According to ML-r²SCAN+rVV10, a cubic ZnSe(110)/cubic RuAl(100) junction has a shortest distance across the interface of 2.39 angstrom. At the ML-r²SCAN shifted to the HSE06 gap level, CoAl<sub>2</sub>S<sub>4</sub> [No. 82] shows a limiting efficiency of a 0.5-micrometre-thick solar cell based on the direct absorption spectrum of 1.5 %.